Estimates, from a fitted model

Columns: ML-estimated smallest direct gap [electron-volts]; ML-estimated volume per atom [Å^3]; ML-estimated highest Γ-point phonon frequency [meV]; ML-estimated linear thermal expansion coefficient [×10⁻⁶ K⁻¹]; ML-estimated energy of formation [eV/atom]
Y2CrAgSe2S3, 1.3 21.8 42 10 -1.50
MgCsAsS4, 3.1 28.3 58 22 -0.97
BiLiI4, 2.2 37.5 27 31 -0.70
AgHCuSe3, 1.1 19.47 130 16 -0.09
Sn0.8In0.2S, 1.5 24.3 36 15 -0.52
Ce0.89Bi0.11O1.925, 3.0 13.79 68 11 -3.56
Sr3I2O2, 4.8 27.0 51 22 -2.68
cadmium germanium nitride, 2.8 13.06 100 4.7 -0.13
Ba9Si6Ag6SnSe25, 2.3 27.5 54 15 -1.23
Cd0.71Hg0.29Se, 1.1 28.2 24 3.2 -0.58
SeNCl, 3.5 23.6 150 35 0.18
Zr3Sr6SbN7, 1.4 19.51 84 10 -1.36
Nd4Ga2NiSe10, 1.4 24.0 34 12 -1.53
Ho11Nb3S24, 1.7 20.7 50 12 -1.99
Sn0.98In0.02S, 1.3 24.6 34 15 -0.52
La4Ba3O9, 4.7 18.79 70 11 -3.40
Mn2Ce4Te3O7, 1.2 18.25 63 12 -2.79
CuVTlS3, 1.2 20.8 56 17 -0.68
Zr3HgC6S6N6Cl2, 3.3 21.2 260 16 -0.43
Ag7TaO6, 1.6 14.66 80 14 -0.86
Cs2AgBiCl5.3I0.7, 3.2 33.0 33 24 -1.45
MgP2, 2.3 22.4 60 4.2 -0.53
Zn3N4, 2.1 12.07 140 13 0.14
Al2P3N7, 5.8 10.40 140 4.0 -0.96